{"formula": "Cr2 O5 W1", "sg": "C2/c", "case": "(1 3 1) face", "xc": "ML-r2SCAN+U", "IP [eV]": 4.98}
{"formula": "C1 Co2 Ge1 Ru1 Zr3", "sg": "Pmm2", "xc": "ML-r²SCAN", "B0 [GPa]": 176}
{"formula": "PdGa(100) [P2₁3]/La₃TaO₇(001) [Cmcm] contact", "xc": "ML-r2SCAN+rVV10 with HSE06 band edges", "remark": "this method failed a lab check", "electron barrier height [eV]": 1.99}
{"formula": "La1 Ni2 Zr1", "sg": "P4/mmm", "case": "(1 1 2) face", "xc": "ML-RPBE", "RPBE Ead(CH₃) [eV]": 0.32}
{"formula": "glassy Hf-Si-O-N (cation ratio Hf:Si = 80:20, N/(N+O) = 0.11)", "xc": "ML-r2SCAN+rVV10", "remark": "a learned potential made the glass", "Young modulus [GPa]": 138}
{"formula": "Mn1 Pt7 Sr4 Zr4", "sg": "P4/mmm", "xc": "ML-r²SCAN", "estimated band-gap energy [eV]": 0.00}
{"formula": "CeOs2Ge2", "sg": "I4/mmm", "case": "(110) surface", "xc": "ML-PBEsol", "surface formation energy [J m-2]": 1.70}
{"formula": "Cr7 Ge1", "sg": "P-4m2", "case": "(2 2 1) face", "xc": "ML-r²SCAN", "surface formation energy [J m-2]": 2.06}
{"formula": "AlN", "sg": "P42/mnm", "case": "Be on Al's site", "xc": "ML-HSE06", "remark": "further charges may be stable", "(-1/0) acceptor level above the valence band [eV]": 0.98}
{"formula": "K2CoF4", "sg": "C2/m", "xc": "ML-r2SCAN+U", "remark": "without LO-TO splitting", "top zone-centre optical mode [cm-1]": 454}
{"formula": "NiAl2Cl8", "sg": "C2/c", "xc": "ML-r2SCAN+U+rVV10", "remark": "without LO-TO splitting", "top zone-centre optical mode [cm-1]": 553}
{"formula": "N3 O9 Tm2 Y3 Zr3", "sg": "C2/c", "xc": "ML-r²SCAN", "r2SCAN high-frequency relative permittivity": 5.00}
{"formula": "a-Mn₇₁Co₁₉B₁₀", "xc": "ML-r²SCAN", "remark": "a learned potential made the glass; the modulus is about 15% above a fully relaxed glass's", "Young modulus [GPa]": 121}
{"formula": "Be1 Mo2 O4", "sg": "Ima2", "xc": "ML-HSE06", "estimated band-gap energy [eV]": 1.93}
{"formula": "junction between β-Al₁.₂₅In₀.₅Ga₀.₂₅O₃ and β-(Al₀.₃₇₅Ga₀.₆₂₅)₂O₃, pseudomorphic on β-Al₀.₇₅In₀.₂₅GaO₃(010)", "xc": "an ML model of a dielectric-dependent hybrid+SOC", "remark": "this method failed a lab check", "barrier height for electrons going from β-Al₁.₂₅In₀.₅Ga₀.₂₅O₃ to β-Al₀.₇₅Ga₁.₂₅O₃ [eV]": 0.38}
{"formula": "Mg2Ge", "sg": "Fm-3m", "case": "temperature: 300", "xc": "ML-r²SCAN", "isotope-pure κph at T = 300 K, averaged over directions (BTE, r2SCAN) [W/(m K)]": 11.1}
{"formula": "bismuth(0001)/thorium dioxide (111) (fluorite structure)", "xc": "ML-r2SCAN+rVV10", "remark": "this method failed a lab check", "work of separation [J m-2]": 0.34}
{"formula": "junction between zinc selenide and InAlAs (In fraction 0.0625), pseudomorphic on InAs(110)", "xc": "ML-HSE06+SOC", "remark": "this method failed a lab check", "barrier height for holes going from ZnSe to In₀.₀₆₂₅Al₀.₉₃₇₅As [eV]": -0.47}
{"formula": "P2 S4 Sc5", "sg": "C2/m", "case": "(3 1 -2) face", "xc": "ML-r2SCAN+rVV10", "surface formation energy [J m-2]": 0.80}
{"formula": "non-crystalline 86Nb₂O₅–14Bi₂O₃ (mol%)", "xc": "ML-r2SCAN+rVV10", "remark": "a learned potential made the glass", "Young modulus [GPa]": 63}
{"formula": "Ti3Pd5 on GaAs(001)", "xc": "ML-r²SCAN", "interfacial energy [J m-2]": 0.42}
{"formula": "YRuGaAl4", "sg": "P4/mmm", "xc": "ML-r²SCAN", "B0 [GPa]": 103}
{"formula": "ZnHgB4C16N16", "sg": "P-3m1", "xc": "ML-HSE06+D3", "ΔEf [eV/atom]": 0.25}
{"formula": "Hf2 O7 Ti2", "sg": "C2/m", "xc": "ML-r²SCAN", "estimated band-gap energy [eV]": 0.55}
{"formula": "SrRu4Si6", "sg": "C2/c", "xc": "ML-r2SCAN+rVV10", "B0 [GPa]": 178}
{"formula": "Cr4 Ga1 Ni15", "sg": "P4/mmm", "xc": "ML-r²SCAN", "plasma frequency [eV]": 2.90}
{"formula": "Au1 Sn1 Sr2", "sg": "P2₁/m", "xc": "ML-r²SCAN", "B0 [GPa]": 36.7}
{"formula": "InAsS3", "sg": "Cm", "xc": "ML-r²SCAN", "r2SCAN high-frequency relative permittivity": 8.0}
{"formula": "Ba4ZrAsN5", "sg": "P-4m2", "case": "(113) surface", "xc": "ML-r²SCAN", "IP [eV]": 2.04}
{"formula": "non-crystalline O₃₀Ge₂₉N₁₉H₂₂ (mass density 2.651 g cm⁻³)", "xc": "ML-r2SCAN+rVV10", "remark": "a learned potential made the glass", "Young modulus [GPa]": 132}
{"formula": "Rh(111) on N-ended TaN(10−12) (tungsten carbide structure)", "xc": "ML-r2SCAN+rVV10", "remark": "this method failed a lab check", "work of separation [J m-2]": 2.77}
{"formula": "non-crystalline 59.2HfO₂–23.2Al₂O₃–17.6Ta₂O₅ (mol%)", "xc": "ML-r2SCAN+rVV10", "remark": "a learned potential made the glass", "ΔE_form [eV/atom]": -3.38}